# Machine-learning estimates for real and hypothetical materials (not simulated directly)

ML-r²SCAN+rVV10 predicts that amorphous Si63Mo37 oxynitride with 28% N (remark: a learned potential made the glass) has a density of 3.62 g/cm³.
ML-r²SCAN gives amorphous tungsten-molybdenum-platinum (62 at.% W, 30 at.% Mo and 8 at.% Pt) (remark: a learned potential made the glass) a density of 15.88 g/cm³.
ML-r²SCAN+rVV10 gives melt-quenched amorphous Ca-La-O (cation ratio Ca:La = 66:34) (remark: a learned potential made the glass) a density of 4.21 g/cm³.
ML-r²SCAN+rVV10 gives melt-quenched amorphous Ba23.1Si21.3O35N20.5 (remark: a learned potential made the glass) a density of 4.53 g/cm³.
ML-r²SCAN+rVV10 gives melt-quenched amorphous arsenic-selenium-sulfur (21 at.% As, 40 at.% Se and 39 at.% S) (remark: a learned potential made the glass) a density of 3.47 g/cm³.
ML-r²SCAN+rVV10 gives melt-quenched amorphous silver-germanium-tellurium (7 at.% Ag, 35 at.% Ge and 58 at.% Te) (remark: a learned potential made the glass) a density of 5.76 g/cm³.
ML-r²SCAN+rVV10 gives amorphous Sb28Bi9Se63 (remark: a learned potential made the glass) a density of 5.36 g/cm³.
ML-r²SCAN+rVV10 gives melt-quenched amorphous germanium-arsenic-tellurium-selenium (34 at.% Ge, 15 at.% As, 46 at.% Te and 5 at.% Se) (remark: a learned potential made the glass) a density of 5.27 g/cm³.
ML-r²SCAN+rVV10 gives amorphous Ge37As35Se28 (remark: a learned potential made the glass) a density of 4.83 g/cm³.
ML-r²SCAN gives amorphous cobalt-niobium-aluminum (51 at.% Co, 32 at.% Nb and 17 at.% Al) (remark: a learned potential made the glass) a density of 7.83 g/cm³.
ML-r²SCAN+rVV10 predicts that melt-quenched amorphous Sn-Si-B-In-O (cation ratio Sn:Si:B:In = 53:27:15:5) (remark: a learned potential made the glass) has a density of 4.79 g/cm³.
ML-r²SCAN+rVV10 gives amorphous As29Ge39Se23S9 (remark: a learned potential made the glass) a density of 4.62 g/cm³.
ML-r²SCAN+rVV10 gives amorphous Sn45Zn43Ag12 oxide (remark: a learned potential made the glass) a density of 6.43 g/cm³.
ML-r²SCAN gives amorphous Ni37B54Co9 (remark: a learned potential made the glass) a density of 6.90 g/cm³.
ML-r²SCAN+rVV10 gives amorphous Ca32Al25Ge24Si19 oxide (remark: a learned potential made the glass) a density of 3.27 g/cm³.
ML-r²SCAN+rVV10 gives melt-quenched amorphous NbTe9 (remark: a learned potential made the glass) a density of 5.66 g/cm³.